These calculated values have been blurred a little, so none is exact.

If approximate r2SCAN+rVV10 with HSE06 band edges is used for the tetragonal BaO2(001)/rhombohedral CaPtF6(11-20) heterojunction, the resulting conduction offset (film less substrate) is 2.02 eV.
Going by approximate r2SCAN+rVV10 with HSE06 band edges, the conduction offset (film less substrate) for the cubic Si(100)/orthorhombic PtGeSe(010) heterojunction should be about 0.92 eV.
Modelling Fm-3m Na2Se(110) on P-4m2 HgCdTe2(100) [zincblende (110)] with approximate r2SCAN+rVV10 with HSE06 band edges, one finds that the conduction offset (film less substrate) is about 1.4 eV.
The approximate r2SCAN+rVV10 with HSE06 band edges number for the conduction offset (film less substrate) of the orthorhombic FeSe2(101)/cubic AlAs(110) heterojunction is about -0.46 eV.
